| crystal | theory | remark | DC dielectric constant |
|---|---|---|---|
| non-crystalline silicon potassium sodium oxide (K/(Si+K+Na) = 0.38, Na/(Si+K+Na) = 0.18) | ML-r²SCAN | a learned potential made the glass | 6.50 |
| non-crystalline AlZrLaON (23.3 at.% Al, 11 at.% Zr, 8 at.% La, 35.2 at.% O and 22.5 at.% N) | ML-r²SCAN | a learned potential made the glass | 17.6 |
| non-crystalline SiWNaON (27.3 at.% Si, 5.2 at.% W, 4.4 at.% Na, 44.8 at.% O and 18.3 at.% N) | ML-r²SCAN | a learned potential made the glass | 6.62 |
| non-crystalline indium yttrium silicon oxide (Y/(In+Y+Si) = 0.25, Si/(In+Y+Si) = 0.16) | ML-r²SCAN | a learned potential made the glass | 14.9 |
| amorphous Al62Sc26Si7Hf5 oxynitride with 50% N | ML-r²SCAN | a learned potential made the glass | 13.4 |
| non-crystalline Sb-S-Ge-Se (25 at.% S, 24 at.% Ge and 21 at.% Se, balance Sb) | ML-r²SCAN | a learned potential made the glass | 21.2 |
| amorphous In96Sn4 oxide | ML-r²SCAN | a learned potential made the glass | 16.0 |
| non-crystalline tungsten titanium oxide (Ti/(W+Ti) = 0.31) | ML-r²SCAN | a learned potential made the glass | 14.2 |
| non-crystalline titanium magnesium oxide (Ti0.76Mg0.24O1.76) | ML-r²SCAN | a learned potential made the glass | 25.9 |
| non-crystalline silicon aluminum yttrium oxide (Al/(Si+Al+Y) = 0.22, Y/(Si+Al+Y) = 0.2) | ML-r²SCAN | a learned potential made the glass | 7.10 |
| non-crystalline MgSiSrON (35.8 at.% Mg, 11.6 at.% Si, 3 at.% Sr, 24.8 at.% O and 24.8 at.% N) | ML-r²SCAN | a learned potential made the glass | 10.8 |
| amorphous Al49Si46La5 oxynitride with 61% N | ML-r²SCAN | a learned potential made the glass | 10.0 |